Estimates for ideal, clean interfaces

Task: estimate the ML-estimated r2SCAN+rVV10 result for P-6m2 NbN(10-11) on P-3m1 AgScSe2(10-10) (remark: this method failed a lab check: work of separation).
Answer: interfacial work of separation 2.2 J/m^2

Task: estimate the ML-estimated r2SCAN+rVV10 result for a film of TmTl(110) [Pm-3m] on Th(100) [Fm-3m].
Answer: interfacial work of separation 2 J/m^2

Q: What does ML-estimated r2SCAN+rVV10 give for a film of TiB(001) [Pnma] on MnBi(10-10) [P63/mmc]?
A: The interfacial work of separation is 2.5 J/m^2.

Task: estimate the ML-estimated r2SCAN+rVV10 result for a film of Th(111) [Fm-3m] on Co2Si(100) [Pnma].
Answer: interfacial work of separation 4.5 J/m^2